Estimated by a model fitted to DFT

compound  method  remark  work of separation [J/m²]
film of cubic NaBr(110) on tetragonal AgGaSe$_2$(101)  estimated r²SCAN+rVV10  -  0.32
Zn(0001) coating on BiOCl(001)  estimated r²SCAN+rVV10  this method failed a lab check: a work of adhesion's change between two substrates  0.27
I4/mcm W2B(211) on Pnma CoB(210)  estimated r²SCAN+rVV10  -  5.13
Pm-3m Sr3SnO(100) on Fm-3m BaF2(111)  estimated r²SCAN+rVV10  this method failed a lab check: work of separation  0.7
film of cubic V(110) on trigonal Li$_2$CeP$_2$(0001)  estimated r²SCAN+rVV10  this method failed a lab check: work of separation  2.25
film of orthorhombic TlI(010) on monoclinic AlWO$_4$(20-1)  estimated r²SCAN+rVV10  -  0.31
film of tetragonal TaRu(101) on hexagonal Mg(0001)  estimated r²SCAN+rVV10  -  2.61
Nb(110) coating on La$_2$SiO$_5$(100)  estimated r²SCAN+rVV10  this method failed a lab check: a work of adhesion's change between two substrates  1.48